# Properties predicted by machine learning for possibly hypothetical materials (not calculations)

We ran ML-DD-RSH-CAM on Na_Zn in NaZnP [P4/nmm] (remark: further charges may be stable) and found that its (0/1-) defect level above the top of the valence band is 0.01 eV.
When Fr2YAgF6 [Fm-3m] is calculated with ML-HSE06, the high-frequency dielectric constant is 2.40.
We ran ML-r2SCAN+rVV10 on AgBiSe₂ [P-3m1] and found that its electron effective mass m* is 0.180 m_e.
When RuO2 on 4H-SiC(0001) is calculated with ML-r2SCAN, the specific interface energy γi is -3.60 J m⁻².